* WRhSe3 (Cmcm), (010) surface: ML-RPBE Ead of N using RPBE 1.83 eV
* BiCu6O8 (Fm-3m), (110) surface: ML-r2SCAN OH adsorption energy using the regularized-restored SCAN (r²SCAN) functional 0.73 eV